| Compound | Symmetry | System | Theory | Remark | Result |
|---|---|---|---|---|---|
| KSrTbWO6 | F-43m | W vacancy, in the growth that favours it most | ML-r2SCAN with HSE06 band edges | further charges may be stable | defect formation enthalpy with the Fermi energy at midgap 6.78 eV |
| Mg2OTe | I-42d | point defect Mg(i) | an ML model of the study of a defect (r2SCAN, against HSE06's band edges) | further charges may be stable | defect formation energy E_f (EF at midgap, most favorable chemical potentials) 1.14 eV |
| Rb5Cl2F3 | C2/m | F vacancy, in the growth that favours it most | ML-r2SCAN with HSE06 band edges | further charges may be stable | defect formation enthalpy with the Fermi energy at midgap -0.96 eV |
| CaTm2TiO6 | R3 | Tm vacancy, in the growth that favours it most | ML-r2SCAN with HSE06 band edges | further charges may be stable | defect formation enthalpy with the Fermi energy at midgap 1.36 eV |
| ordered Sn0.25Ge0.75Te | R3m | point defect H(i) | an ML model of the study of a defect (r2SCAN+rVV10, against HSE06's band edges) | further charges may be stable | defect formation energy E_f (EF at midgap, most favorable chemical potentials) 1.45 eV |
| ordered Ba2Sc2Te2.5Se2.5 | Cc | point defect N(Ba), defect formation energy minimized over growth conditions | ML-r2SCAN+rVV10 with HSE06 band edges | further charges may be stable | defect formation enthalpy with the Fermi energy at midgap 2.77 eV |
| SiAs | C2/m | O on As's site, in the growth that favours it most | ML-r2SCAN+rVV10 with HSE06 band edges | further charges may be stable | defect formation enthalpy with the Fermi energy at midgap 2.59 eV |
| KAg4F5 (potassium silver fluoride) | I4/m | point defect H(i) | an ML model of the study of a defect (r2SCAN+rVV10, against HSE06's band edges) | further charges may be stable | defect formation energy E_f (EF at midgap, most favorable chemical potentials) 0.54 eV |
| Sr2AlGeP | P21/m | point defect Ag(Sr), defect formation energy minimized over growth conditions | ML-r2SCAN+rVV10 with HSE06 band edges | further charges may be stable | defect formation enthalpy with the Fermi energy at midgap 2.17 eV |
| Sr3Sc2P4 (strontium scandium phosphide) | Pnma | point defect Vac(Sc), defect formation energy minimized over growth conditions | ML-r2SCAN+rVV10 with HSE06 band edges | further charges may be stable | defect formation enthalpy with the Fermi energy at midgap 2.52 eV |
| LaOS | Cmce | point defect Cl(O), defect formation energy minimized over growth conditions | ML-r2SCAN with HSE06 band edges | further charges may be stable | defect formation enthalpy with the Fermi energy at midgap 2.99 eV |
| β-CaB4O7 | - | point defect Cl(O), defect formation energy minimized over growth conditions | ML-r2SCAN with HSE06 band edges | further charges may be stable | defect formation enthalpy with the Fermi energy at midgap 3.71 eV |